Q: What does ML-r²SCAN+rVV10 give for AlSrYON glass (28.1 at.% Al, 12.2 at.% Sr, 6.6 at.% Y, 31.4 at.% O and 21.8 at.% N) (remark: a learned potential made the glass)?
A: The gravimetric density is 3.84 g cm⁻³.

Task: estimate the ML-r²SCAN+rVV10 result for AcPbO2Br (space group I4mm, #107).
Answer: heat of formation -2.54 eV/atom

Q: What does ML-r2SCAN give for LaCaSbS4 (space group Imma, #74) (absolute temperature 300 K)?
A: The lattice thermal conductivity without isotope scattering is 1.85 W/m-K.

Q: What does ML-r2SCAN give for Ni18AgAs2PdS2 (space group P4/mmm, #123)?
A: The bare plasma frequency ωpl is 2.55 eV.

Task: estimate the ML-r²SCAN+rVV10 result for Ca3TeSe2 (space group P63/mmc).
Answer: direction-averaged coefficient of linear thermal expansion (CLTE) at 300 K 13.8 ppm/°C

Q: What does ML-r²SCAN+rVV10 with HSE06 band edges give for the Cu2ZnSiTe4(110)/SiO2(110) (I-42d) heterointerface, lattice match 2?
A: The valence band discontinuity ΔEv (positive if higher in Cu2ZnSiTe4) is 4.62 eV.

Task: estimate the ML-r2SCAN result for the (10-1) surface plane of ScY3La2 (space group C2/c, #15).
Answer: surface energy 0.91 J/m2

Task: estimate the ML-r²SCAN with HSE06 band edges result for HfRh3 on α-Ga2O3(0001) (remark: this method failed a lab check).
Answer: Ec − EF at the interface 0.55 eV

Task: estimate the ML-r²SCAN+U result for Co6Rb4K2O9 (space group Pnma, #62).
Answer: bulk elastic modulus 45.0 GPa

Q: What does ML-r2SCAN give for crystalline MoNbN2 on a-ZrO2 (remark: a learned potential made the glass)?
A: The work of separation with slabs frozen at the interface geometry is 2.32 J/m2.

Task: estimate the ML-r²SCAN+U result for V2AlY2Si2O12 (space group P-3, #147) (remark: without LO-TO splitting).
Answer: top zone-centre optical mode 989 cm⁻¹

Task: estimate the ML-r2SCAN result for Tc2TiMg5Li2N10 (space group Pc, #7).
Answer: valence-band hole effective mass 3.5 mₑ

Task: estimate the ML-r²SCAN+rVV10 with HSE06 band edges result for the tetragonal GeO2(101)/HfS2(0001) heterointerface.
Answer: valence band discontinuity ΔEv (positive if higher in GeO2) -1.62 eV

Task: estimate the ML model of a dielectric-dependent hybrid+SOC result for the β-Al0.5Ga1.5O3/β-In0.5Ga1.5O3 heterojunction, coherently strained to (001)-oriented β-AlGaO3 (remark: this method failed a lab check).
Answer: valence band discontinuity ΔEv (positive if higher in β-Al0.5Ga1.5O3) -0.20 eV

Q: What does ML-r²SCAN+rVV10 give for MgAs2Se6 (space group R3, #146)?
A: The bulk elastic modulus is 20.9 GPa.

Q: What does ML-r²SCAN+rVV10 give for Y2TeSe2 (space group P-3m1, #164)?
A: The valence-band hole effective mass is 0.53 mₑ.

Q: What does ML-r²SCAN+rVV10 with HSE06 band edges give for the interface between Zn(0001) and zircon-structured YVO4(110)?
A: The Ec − EF at the interface is 0.31 eV.

Task: estimate the ML-HSE06 result for Te-Ge glass (42 at.% Ge, balance Te) (remark: a learned potential made the glass).
Answer: estimated band gap excluding tail states 1.19 eV

Q: What does ML-r²SCAN+rVV10 with HSE06 band edges give for the ZnCN2(100)/SnSe2(0001) heterointerface?
A: The valence band discontinuity ΔEv (positive if higher in ZnCN2) is -0.09 eV.

Q: What does ML-r²SCAN+rVV10 give for UYS4 (space group C2/m, #12)?
A: The valence-band hole effective mass is 4.2 mₑ.

Task: estimate the ML-r²SCAN with HSE06 band edges result for Zn on Ga's site in Ga2O3 (space group C2/m) (remark: further charges may be stable).
Answer: (0/-) charge transition level above the VBM 1.38 eV

Q: What does ML-r²SCAN+rVV10 with HSE06 band edges give for the interface between W(110) and paratellurite-structured TeO2(100)?
A: The Ec − EF at the interface is 2.03 eV.

Task: estimate the ML-HSE06+SOC result for the ZnTe/In0.0625Al0.1875Ga0.75As0.25Sb0.75 heterojunction, coherently strained to (001)-oriented ZnTe (remark: this method failed a lab check).
Answer: conduction band discontinuity ΔEc (positive if higher in In0.0625Al0.1875Ga0.75As0.25Sb0.75) -0.72 eV

Q: What does ML-r²SCAN+rVV10 give for CsLi2TaSe4 (space group Ama2)?
A: The valence-band hole effective mass is 1.45 mₑ.